GeSiSe3 (C2/m) / ML-r²SCAN+rVV10 (remark: without LO-TO splitting) / top zone-centre optical mode 470 cm-1
Sr2Ca4N3Cl3(10-11) surface (R-3m, no. 166), from the bulk band edges / ML-HSE06 / ionization potential 3.88 eV
CuHg2InS4 (Pmn21), Al on S's site / ML-HSE06 (remark: further charges may be stable) / E(0/-) - E_VBM 0.75 eV
NdYB2As4(021) surface (C2, no. 5) / ML-r2SCAN (remark: 4f levels left out) / ionization potential 4.55 eV
double perovskite Ba2ZnMoO6, chlorine-for-oxygen substitution / ML-r²SCAN with HSE06 band edges (remark: further charges may be stable) / E(+/0) - E_VBM 3.00 eV
PbSn3Br8 (R-3m, no. 166) / ML-HSE06 / estimated E_gap 2.75 eV
amorphous Ti63Hf15Mg15Si7 oxynitride with 28% N / ML-r²SCAN+rVV10 (remark: a learned potential made the glass) / density 4.90 g cm⁻³
In0.375Al0.625As0.75P0.25/Ga0.75In0.25As heterojunction, coherently strained to (110)-oriented Zn0.9375Mg0.0625S / ML-HSE06+SOC (remark: this method failed a lab check) / barrier height for holes going from In0.375Al0.625As0.75P0.25 to In0.25Ga0.75As -0.43 eV
ScTa(AsO4)2(TeO4) (P-1, no. 2) / ML-r2SCAN / conduction-band effective mass 1.96 m_0
TaTi8SbO4 (C2/m, no. 12) / ML-r2SCAN / bulk modulus B 173 GPa
Sc2CoCu4Ag2Pd6 (R3, no. 146) / ML-PBEsol / formation energy per atom -0.30 eV/atom
Au (111)–ML TiS3 interface / ML-r²SCAN+rVV10 / unrelaxed work of separation W_sep 0.64 J/m²